Estimates for ideal, clean interfaces

Compound, Functional, Remark, Result
Pbam Pb3O4(110) on F-43m BAs(111)B, estimated r2SCAN+rVV10, -, work of separation per unit area 1.72 J/m2
Pt₃Sn(111) on top of HfN(110), estimated r2SCAN+rVV10, "this method has passed no lab check, and failed one on pairs that react", interface separation energy 3.9 J/m2
I4/mcm Ta5Si3(211) on Im-3m Fe(110), estimated r2SCAN+rVV10, -, work of separation per unit area 4.2 J/m2
P42/mnm IrO2(110) on Fm-3m Ni(100), estimated r2SCAN+rVV10, -, work of separation per unit area 2.94 J/m2
Cmcm NiB(110) on R-3 CaSnO3(10-14), estimated r2SCAN+rVV10, this method failed a lab check: work of separation, work of separation per unit area 1.38 J/m2
AlB2-type YSi₂(10-10) deposited on LaPt₂(111), estimated r2SCAN+rVV10, -, work of separation per unit area 2.95 J/m2
FePt(001) deposited on HoRh(111), estimated r2SCAN+rVV10, -, work of separation per unit area 4 J/m2
Cu(110) deposited on NdHg(110), estimated r2SCAN+rVV10, -, work of separation per unit area 2.42 J/m2
YZn(100) deposited on PtS(101), estimated r2SCAN+rVV10, this method failed a lab check: work of separation, work of separation per unit area 3.62 J/m2
HfN(100) deposited on Zr(0001), estimated r2SCAN+rVV10, -, work of separation per unit area 3.11 J/m2
NdHg(100) deposited on SrCO₃(100), estimated r2SCAN+rVV10, this method failed a lab check: work of separation, work of separation per unit area 0.97 J/m2
PtSn(10-10) deposited on Bi₂S₃(100), estimated r2SCAN+rVV10, this method failed a lab check: work of separation, work of separation per unit area 0.65 J/m2
MoSe₂(0001) deposited on AgCl(100), estimated r2SCAN+rVV10, -, work of separation per unit area 0.44 J/m2
Ga₂AsP(100) [zincblende (110)] deposited on Sb₂AsS₂(20-1), estimated r2SCAN+rVV10, -, work of separation per unit area 0.41 J/m2
YAg(100) deposited on SiO₂(001) [P4₁2₁2], estimated r2SCAN+rVV10, this method failed a lab check: work of separation, work of separation per unit area 3.41 J/m2
Gd₂BiO₂(101) deposited on In(001), estimated r2SCAN+rVV10, -, work of separation per unit area 0.81 J/m2